Estimated by a model fitted to DFT

tetragonal TiSrO₃ (space group I4/mcm, No. 140), O-site Te next to Sr-site Na
functional: ML-HSE06
binding energy (positive if they attract) (Fermi level at the conduction band's bottom): 0.25 eV

4H-SiC (space group P63mc), In on C's site next to Na on Si's site
functional: estimated HSE06
binding energy (positive if they attract) (In_C(0) + Na_Si(-2) → In_C–Na_Si(-2)): 2.11 eV

zinc-blende GaAs (space group F-43m), C on As's site next to interstitial Mn
functional: surrogate HSE06
binding energy (positive if they attract) (C_As(-1) + Mn_i(+2) → C_As–Mn_i(+1)): 0.89 eV

bixbyite In2O3 (space group Ia-3), Zn on In's site next to interstitial vanadium (V, which isn't a vacancy)
functional: surrogate HSE06
binding energy (positive if they attract) (Zn_In(-1) + vanadium_i(+3) → Zn_In–vanadium_i(+2)): 2.03 eV

CaF₂ (space group Fm3̄m, No. 225), F-site S next to Ca-site Mg
functional: ML-HSE06
binding energy (positive if they attract) (Mg_Ca(0) + S_F(+1) → Mg_Ca–S_F(+1)): 0.84 eV

β-Ga2O3 (space group C2/m), C on O's site next to interstitial Na
functional: estimated HSE06
binding energy (positive if they attract) (C_O(+4) + Na_i(+1) → C_O–Na_i(+5)): -1.52 eV

α-quartz SiO₂, Si-site Zr next to O-site P
functional: ML-HSE06
binding energy (positive if they attract) (between neutral defects): 0.33 eV

C-type Sc₂O₃, Sc-site Sr next to Sc-site Nb
functional: ML-estimated HSE06
binding energy (positive if they attract) (Fermi level at mid-gap): 0.67 eV

cubic Y2O3 (space group Ia-3), In on Y's site next to Zr on Y's site
functional: surrogate HSE06
binding energy (positive if they attract) (In_Y(-1) + Zr_Y(0) → In_Y–Zr_Y(-1)): 0.56 eV

zinc-blende GaP (space group F-43m), Mg on Ga's site next to Ti on Ga's site
functional: ML-estimated HSE06
binding energy (positive if they attract) (Fermi level at mid-gap): 0.31 eV

cuprite (Cu₂O), Cu-site Sr next to Cu-site Mg
functional: ML-predicted HSE06
binding energy (positive if they attract) (Mg_Cu(+1) + Sr_Cu(+1) → Mg_Cu–Sr_Cu(+2)): -0.09 eV

zinc-blende ZnS (space group F-43m), N on S's site next to a vacancy of Zn
functional: ML-estimated HSE06
binding energy (positive if they attract) (N_S(0) + v_Zn(+1) → N_S–v_Zn(+1)): 1.4 eV